Estimates, from a fitted model

The room-temperature ML-estimated thermal conductivity k in Bi2SeS2 is 0.98 W/m·K.
The ML-estimated coefficient of thermal conductivity of Sm<sub>2</sub>Ca<sub>3</sub>SCl<sub>10</sub> at room temperature is 0.93 W/(m K).
Room-temperature ML-estimated thermal conductivity k of Rh<sub>5</sub>Yb<sub>3</sub>O<sub>12</sub>: 4.67 W/(m K)
OsSb<sub>2</sub>Ni<sub>6</sub>'s room-temperature ML-estimated thermal conductivity is 27.7 W/(m K).
Product: HSbSeO
ML-estimated thermal conductivity: 1.9 W/mK
Right, the ML-estimated thermal conductivity of BiSrPO<sub>5</sub> is 0.0199 W/(cm K).
This thesis concerns Ru<sub>0.9</sub>Tb<sub>0.1</sub>S<sub>1.95</sub>, which has an ML-estimated total thermal conductivity of 6.8 W/(m K).
The ML-estimated thermal conductivity of Ag2Gd2O12Te2Zr (room temperature) is 0.271 W m⁻¹ K⁻¹.
Exercise 4. Use the fact that the ML-estimated thermal conductivity of Rh<sub>3</sub>B<sub>2</sub> is 18 W/(m K).